# Predictions of a model fitted to DFT

When a P63/mcm Hf5Ge3(0001) contact to P-3m1 CaMg2Bi2(0001) is calculated with ML-r²SCAN+rVV10 with HSE06 band edges (remark: this method failed a lab check), the n-SBH is 0.38 eV.

We ran ML-r²SCAN+rVV10 with HSE06 band edges on a Fm-3m TiN(100) contact to C2/m As2Te3(100) (remark: this method failed a lab check) and found that its n-SBH is 0.08 eV.

When a P63/mmc Sr(0001) contact to F-43m BAs(111)A, fit 3 is calculated with ML-r²SCAN+rVV10 with HSE06 band edges (remark: this method failed a lab check), the n-SBH is 1.23 eV.

We ran ML-r²SCAN+rVV10 with HSE06 band edges on a P-3m1 NiTe2(0001) contact to P43212 SiO2(100) (remark: this method failed a lab check) and found that its n-SBH is 3.56 eV.

We ran ML-r²SCAN+rVV10 with HSE06 band edges on Fm-3m Al(111) on R-3m AgScO2(01-12) (remark: this method failed a lab check) and found that its n-SBH is 0.91 eV.

We ran ML-r²SCAN+rVV10 with HSE06 band edges on a P4/mmm Ba2Nb5O9(001) contact to I4/mmm Ba2HfS4(001), fit 2 (remark: this method failed a lab check) and found that its n-SBH is -0.37 eV.

We ran ML-r²SCAN+rVV10 with HSE06 band edges on a Ccce AuSn4(001) contact to P4/nmm AcOBr(001) (remark: this method failed a lab check) and found that its n-SBH is 1.85 eV.

We ran ML-r²SCAN+rVV10 with HSE06 band edges on Pm-3m Ni3Si(100) on P-3m1 Er2O2Se(0001) (remark: this method failed a lab check; 4f levels left out) and found that its n-SBH is 1.56 eV.

When Fm-3m VN(100) on Fd-3m MgAl2O4(100) is calculated with ML-r²SCAN+rVV10 with HSE06 band edges (remark: this method failed a lab check), the n-SBH is 2.97 eV.

When a P4/mmm TiAl(110) contact to F-43m SiGe(110) is calculated with ML-r²SCAN+rVV10 with HSE06 band edges (remark: this method failed a lab check), the n-SBH is 0.70 eV.

When a P63/mmc Ru(10-11) contact to P-3m1 SnS2(0001) is calculated with ML-r²SCAN+rVV10 with HSE06 band edges (remark: this method failed a lab check), the n-SBH is 0.71 eV.

We ran ML-r²SCAN+rVV10 with HSE06 band edges on P6/mmm NbAu2(10-10) on Fm-3m LaP(100) (remark: this method failed a lab check) and found that its n-SBH is -0.47 eV.

We ran ML-r²SCAN+rVV10 with HSE06 band edges on a P-3m1 Sc2C(0001) contact to P63/mmc MoSe2(0001) (remark: this method failed a lab check) and found that its n-SBH is 0.55 eV.

We ran ML-r²SCAN+rVV10 with HSE06 band edges on a Fm-3m Ca(111) contact to Pm-3m LaAlO3(110) (remark: this method failed a lab check) and found that its n-SBH is 0.35 eV.

When P21/m NbSe3(001) on P21/m PbTi3O7(001) is calculated with ML-r²SCAN+rVV10 with HSE06 band edges (remark: this method failed a lab check), the n-SBH is 1.27 eV.

When a R-3m LiPb(11-20) contact to F-43m GaP(110) is calculated with ML-r²SCAN+rVV10 with HSE06 band edges (remark: this method failed a lab check), the n-SBH is 1.27 eV.

We ran ML-r²SCAN+rVV10 with HSE06 band edges on a Fm-3m Pt(111) contact to R-3m B6P(01-12) (remark: this method failed a lab check) and found that its n-SBH is 1.70 eV.

When a P63/mmc Tc(0001) contact to P21 HfZrO4(001) [ferroelectric hafnia (100)], fit 3 is calculated with ML-r²SCAN+rVV10 with HSE06 band edges (remark: this method failed a lab check), the n-SBH is 1.63 eV.

We ran ML-r²SCAN+rVV10 with HSE06 band edges on Pm-3m ScAl3(100) on Pnna GeAsSe(001) (remark: this method failed a lab check) and found that its n-SBH is 1.06 eV.

When a Pnma NiSi(111) contact to F-43m AlSb(110) is calculated with ML-r²SCAN+rVV10 with HSE06 band edges (remark: this method failed a lab check), the n-SBH is 1.02 eV.

We ran ML-r²SCAN+rVV10 with HSE06 band edges on a Pnma Co2Si(100) contact to I4mm Pb2ZrTiO6(110) [perovskite (100)] (remark: this method failed a lab check) and found that its n-SBH is 1.25 eV.

We ran ML-r²SCAN+rVV10 with HSE06 band edges on a Cmcm ZrSi2(021) contact to Fm-3m BaO(100) (remark: this method failed a lab check) and found that its n-SBH is 0.58 eV.

When a Pnma TiSi(001) contact to P21/c La2SiO5(100) is calculated with ML-r²SCAN+rVV10 with HSE06 band edges (remark: this method failed a lab check), the n-SBH is 2.05 eV.

When a Pm-3m LaSn3(110) contact to C2/m Zn2V2O7(021) is calculated with ML-r²SCAN+rVV10 with HSE06 band edges (remark: this method failed a lab check), the n-SBH is 0.25 eV.